However they are worded, all statements below give machine-learned estimates of the named method's results, not calculations or measurements. Some random noise has been added.

Modelling the Al(111)/Hf-ended HfB2(0001) (aluminium diboride structure) interface after the addition of an amount of B equivalent to 0.44 ML (remark: not checked against measurements) with ML-r2SCAN, one finds that the work of separation (relaxed, with the impurity staying on whichever surface gives the lower energy) is 3.4 J/m2.
We report the ML-r2SCAN relaxed work of separation for Rh(001)/polar orthorhombic hafnia-type HfO2(100) with 0.62 ML of C between film and substrate (remark: not checked against measurements) as 0.4 J/m².
Q: What is the ML-r2SCAN+rVV10 relaxed interfacial work of separation for an overlayer of Sb(0001) on WO2(111) (tugarinovite structure) with 3.6e14 H atoms per square centimetre at the buried interface (remark: this method has passed no lab check, and failed one on pairs that react)? A: about 0.62 J/m2.
The relaxed separation energy per unit area for a layer of Re(0001) on a substrate of X1 oxyorthosilicate-type La2SiO5(-101) with 4.1 atoms of Mg per square nanometre sandwiched between them (remark: not checked against measurements), according to ML-r2SCAN, is 0.9 J/m2.
We consider a layer of Cd(0001) on a substrate of matlockite-type LaOBr(001) with 2.3e14 atoms/cm² of H sandwiched between them (remark: not checked against measurements), for which the ML-r2SCAN interfacial work of separation (both surfaces relaxed, impurity retained by the one that binds it more strongly) is 0.1 J/m².
For a film of Ag(111) on rhombohedral MoB2-type MoB2(01-12) with 0.42 ML of H at the interface (remark: this method has passed no lab check, and failed one on pairs that react), we find the ML-r2SCAN+rVV10 relaxed adhesion energy (work per area to split the interface, minimized over which surface keeps the impurity) to be 1.5 J/m².
The ML-r2SCAN+rVV10 work of separation (relaxed separated slabs minus the joined interface, per unit area, with the impurity on its preferred side) for Rh(111) on La2SiO5(100) (X1 oxyorthosilicate structure) with Cl at 2/3 monolayer coverage between them (remark: this method failed a lab check: a work of adhesion's change between two substrates) is 0.86 J/m².
Result for the Pt(001)/berlinite-type GaPO4(01-12) interface after the addition of 8.9 atoms/nm² of B (remark: not checked against measurements), ML-r2SCAN level, work of separation (relaxed, with the impurity staying on whichever surface gives the lower energy): 1.1 J/m2.
For the Rh(111)/LaAlO3(10-10) (rhombohedral perovskite structure) interface with H at a dose of 6.4e14 cm^-2 (remark: this method failed a lab check: a work of adhesion's change between two substrates), the ML-r2SCAN+rVV10 work of separation (relaxed separated slabs minus the joined interface, per unit area, with the impurity on its preferred side) is about 1.0 J/m2.
For the Ag(111)/α-MoB-type MoB(110) boundary decorated with 2.7 atoms/nm² of Ti (remark: this method has passed no lab check, and failed one on pairs that react), the ML-r2SCAN+rVV10 work of adhesion (energy per area to part the interface into relaxed surfaces, leaving the impurity where the energy is lower) is about 2.2 J/m².
Applied to the Al3Sc(111)/molybdenum disilicide-type WSi2(001) junction incorporating B at 1/2 monolayer coverage (remark: this method has passed no lab check, and failed one on pairs that react), ML-r2SCAN+rVV10 gives the interfacial work of separation (both surfaces relaxed, impurity retained by the one that binds it more strongly) as 3.0 J/m².
Here the work of separation (relaxed separated slabs minus the joined interface, per unit area, with the impurity on its preferred side) for the Au(111)/TaSi2(11-21) (C40 structure) interface after the addition of 1.0e15 Ti atoms per square centimetre (remark: this method has passed no lab check, and failed one on pairs that react) is given by ML-r2SCAN+rVV10 as 4.1 J/m².
Applied to RuAl(110) on Hf-ended orthorhombic perovskite-type SrHfO3(101) with O at a coverage of 0.70 ML trapped beneath the film (remark: not checked against measurements), ML-r2SCAN gives the relaxed work of separation as 1.1 J/m².
Entry for Rh(111)/K2NiF4-type Sr2TiO4(001) with 8.7e14 S atoms per square centimetre between film and substrate (remark: not checked against measurements): ML-r2SCAN work of separation = about 0.52 J/m².
With the ML-r2SCAN+rVV10 functional, the impurity-modified work of separation for an interface holding Si impurities at 3.8e14 cm⁻² between NiAl(110) and VSi-ended A15-type V3Si(001) (remark: this method has passed no lab check, and failed one on pairs that react) works out to 2.4 J/m2.
